About these data: all values are estimated by a machine-learned model of the named method and are neither calculated nor measured. Some random noise has been added.

As for Ti-ended lead titanate (100) coated with cobalt(0001), with nitrogen at an areal density of 12.2 nm^-2 at the boundary (remark: this method failed a lab check: a work of adhesion's change between two substrates), the relaxed work of separation with estimated r²SCAN+rVV10 comes out at 0.5 J/m^2.
The relaxed work of separation (cost per unit area of detaching the film, with the impurity on the more favourable face) for the interface between indium(101) and Al-ended Ta2AlC(0001) containing carbon at 7.2 atoms per nm² (remark: not checked against measurements), according to estimated DFT (r2SCAN), is 0.7 J/m^2.
Result for a complex of vanadium at an interstitial site and ruthenium at an interstitial site in zinc blende Si0.5Ge0.5 (an ordered alloy), estimated hybrid DFT (HSE06) level, Eb for neutral defects (energy cost of separating the pair): about 1.1 eV.
Using estimated hybrid DFT (HSE06), we find that the association energy (neutral pair from neutral constituents, > 0 is attractive) for a Cd–H defect pair (Cd_Si–H_i) in zincblende SiGe (atomically ordered alloy) is 1.7 eV.
The Eb (neutral defects, positive = bound) obtained with estimated hybrid DFT (HSE06) for a Co–Ta defect pair (Co_i–Ta_In) in zinc-blende indium phosphide (F-43m, No. 216) is 1.61 eV.
Result for interstitial titanium at the plane of contact between Pd2Ge and germanium(111) (remark: an idealized interface), estimated DFT (r2SCAN) level, interface segregation energy (lowest-energy interface site minus semiconductor bulk site): about -2.93 eV.
Checked the estimated DFT (r2SCAN) dopant segregation energy (positive if the dopant prefers the semiconductor interior to every interface site) for interstitial nitrogen where PtSn meets silicon(111) (remark: an idealized interface) and got about -1.26 eV.
For the zirconium interstitial at an interface site in the ZrIr2 (relaxed from COD 1522490)/silicon(001) stack (remark: an idealized interface), we find the estimated DFT (r2SCAN) segregation energy (dopant energy at the best interface site minus that inside the semiconductor) to be -2.0 eV.
Entry for iridium(111) on osmium diboride (110) with 11.9 hydrogen atoms per square nanometre between them (remark: this method has passed no lab check, and failed one on pairs that react): estimated r²SCAN+rVV10 relaxed work of separation (impurity left on the energetically preferred surface) = 1.5 J/m^2.
For magnesium(0001) deposited over a sheet density of 1.3e15 boron atoms per cm² on baddeleyite-structured hafnium oxide (-111) (remark: this method failed a lab check: a work of adhesion's change between two substrates), the separation energy per unit area (after relaxation, impurity kept on the side that minimizes the energy) at the estimated r²SCAN+rVV10 level of theory is 1.0 J/m^2.
Based on estimated DFT (r2SCAN), the segregation energy (energy change on moving the dopant from inside the semiconductor to its most stable interface site) for a substitutional tellurium atom at the plane of contact between NbCr2 and silicon(111) (remark: an idealized interface) is estimated at -2.54 eV.
Property: interfacial work of separation; system: Al-ended vanadium aluminum carbide (0001) covered first with 9.6e14 atoms/cm² of fluorine and then with calcium(111) (remark: not checked against measurements); estimated DFT (r2SCAN) value: 1.46 J/m^2.
